Estimates, from a fitted model

# ML-estimated thermal conductivity [W/(m K)]; ML-estimated highest phonon frequency [wavenumbers]; ML-estimated shear modulus G [GPa]
Pb<sub>0.91</sub>Sn<sub>0.09</sub>S = 1.18 110 28.4
HfSSe = 6.0 310 25.9
LaNa<sub>3</sub>Sb<sub>2</sub> = 1.55 190 21.8
Ge3Bi2.75Ta0.25O10.5 = 1.53 910 35.9
Ag<sub>2</sub>CrLi<sub>4</sub>O<sub>8</sub>Si<sub>2</sub> = 1.69 980 45.0
Al<sub>2</sub>BaGeS<sub>6</sub> = 1.01 510 21.5
Ho<sub>0.5</sub>Er<sub>0.5</sub>Ge<sub>1.67</sub> = 12.2 240 47.3
Er<sub>2</sub>MgO<sub>4</sub> = 3.83 640 71